V2(SeO3)F2 in Pnma | ML-r2SCAN+U and HSE06 | static dielectric constant ε0 9.7
Li13Cl17 in C2 | ML-r2SCAN+D4 | static dielectric constant ε0 15.5
GeTiO4 in I41/amd | ML-PBE0 | static dielectric constant ε0 33.6
Cs2KHoF6 in P21/c | ML-DFT (r2SCAN) | static dielectric constant ε0 8.3
LiCuHfSe3 in Pnma | ML-DFT (r2SCAN) | static dielectric constant ε0 22.8
TiSiPoP2O11 in P-421c | ML-DFT (r2SCAN) | static dielectric constant ε0 14.8
CdBeSe2 in I-42d | ML-r2SCAN and r2SCAN+rVV10 | static dielectric constant ε0 9.2
Ca2Mn3O8 in C2/m | ML-r2SCAN+U and HSE06 | static dielectric constant ε0 12.3
GeOBr2 in Immm | ML-r2SCAN+rVV10 and HSE06 | static dielectric constant ε0 8.6
K3Tb2BiSe2S4 in R-3m | ML-r2SCAN and r2SCAN+rVV10 | static dielectric constant ε0 15.3
Na4Ga2O5 in C2/c | ML-DFT (r2SCAN) | static dielectric constant ε0 7.3
SrTiSiF2 in P3m1 | ML-DFT (r2SCAN) | static dielectric constant ε0 34.9
TlSn(SO4)F in I-42d | ML-DFT (r2SCAN) | static dielectric constant ε0 25.8
Li4MgAl4H18 in P63 | ML-r2SCAN+U and HSE06 | static dielectric constant ε0 8.0
Ce3Lu3As2Se6 in P3 | ML-DFT (r2SCAN) | static dielectric constant ε0 21.3
LaMg3P3 in R-3 | ML-r2SCAN and r2SCAN+rVV10 | static dielectric constant ε0 16.0
CuBC3N4O in P63mc | ML-DFT (r2SCAN) | static dielectric constant ε0 4.20
Mn4NbZn2P3O18 in C2 | ML-r2SCAN+U and HSE06 | static dielectric constant ε0 12.1
MgHgCd2Se4 in I-42m | ML-HSEsol | static dielectric constant ε0 10.5
CuGaTeS in Cc | ML-HSEsol | static dielectric constant ε0 10.7
SrLa3Ti4O12 in P1 | ML-r2SCAN+U and HSE06 | static dielectric constant ε0 31.2
Ag2Zn3ThTe2O12 in I41/acd | ML-PBE0 | static dielectric constant ε0 12.2
CuZn2InS4 in I-42m | ML-DFT (r2SCAN) | static dielectric constant ε0 9.5
Ti3Ag8SnSe12 in P-1 | ML-r2SCAN and r2SCAN+rVV10 | static dielectric constant ε0 15.0